Output of a DFT surrogate.

When TaFeSrO5 (C2/c) is calculated with ML-r2SCAN+U and HSE06, the optical permittivity ε_opt is 4.10.
When Zn2S (P43212) is calculated with ML-DFT (r2SCAN), the optical permittivity ε_opt is 10.6.
We ran ML-DFT (r2SCAN) on ClF5 (P2/m) and found that its r2SCAN high-frequency relative permittivity is 2.40.
We ran ML-DFT (r2SCAN) on Al3CdSiN5 (P2221) and found that its optical permittivity ε_opt is 4.70.
When Au2NiGeO4 (P1) is calculated with ML-DFT (r2SCAN), the optical permittivity ε_opt is 7.70.
When ordered Al2Si0.5Sn1.5O7 (C2/m) is calculated with ML-hybrid DFT (HSE06), the optical permittivity ε_opt is 3.27.
We ran ML-hybrid DFT (HSE06) on Pa2MgBaO7 (C2) and found that its optical permittivity ε_opt is 3.87.
We ran ML-r2SCAN and r2SCAN+rVV10 on Hf3O4H4 (Pmmn) and found that its optical permittivity ε_opt is 6.38.
When AlTmPr2O6 (Pc) is calculated with ML-DFT (r2SCAN), the r2SCAN high-frequency relative permittivity is 4.28.
When NaUO5B (Pbcm) is calculated with ML-DFT (r2SCAN), the optical permittivity ε_opt is 3.29.
We ran ML-DFT (r2SCAN) on CdRb2GeTe4 (I-42m) and found that its r2SCAN high-frequency relative permittivity is 6.48.
When Pb2S9P2 (C2/m) is calculated with ML-DFT (r2SCAN), the optical permittivity ε_opt is 6.31.
We ran ML-PBE0 on TaIn2RbO6 (R-3) and found that its optical permittivity ε_opt is 3.14.
When AlY3Pb2Te8 (C2221) is calculated with ML-DFT (r2SCAN), the optical permittivity ε_opt is 10.2.
We ran ML-hybrid DFT (HSE06) on CsSi3As3 (Pmn21) and found that its optical permittivity ε_opt is 7.39.
We ran ML-hybrid DFT (HSE06) on Y8Zn2Sb2O19 (C2221) and found that its optical permittivity ε_opt is 3.76.
When Al4CaNiO8 (Imm2) is calculated with ML-hybrid DFT (HSE06), the optical permittivity ε_opt is 3.09.
We ran ML-hybrid DFT (HSE06) on Al3CaRbSi5O16 (P-1) and found that its optical permittivity ε_opt is 2.33.
When CrMn3O6 (R-3) is calculated with ML-r2SCAN+U and HSE06, the optical permittivity ε_opt is 6.05.
We ran ML-HSE06, on the structure from r2SCAN+U on MoSr3O6 (P21/c) and found that its optical permittivity ε_opt is 4.01.
When CrGeO4 (C2/m) is calculated with ML-r2SCAN+U and HSE06, the optical permittivity ε_opt is 6.07.
When Co4Sr10Ba3S17F5 (P-1) is calculated with ML-DFT (r2SCAN), the optical permittivity ε_opt is 5.78.
We ran ML-hybrid DFT (HSE06) on Ta2O5 (P21/m) and found that its optical permittivity ε_opt is 4.38.
We ran ML-hybrid DFT (HSE06) on Sr9Mg9Pt2O21 (C2/c) and found that its optical permittivity ε_opt is 3.66.